Surrogate-model predictions

## monoclinic ZrO2 (space group P21/c), vacancy of Zr next to interstitial Be
ML-estimated HSE06 results
binding energy (positive if they attract) (v_Zr(0) + Be_i(+2) → v_Zr–Be_i(+2)): 1.55 eV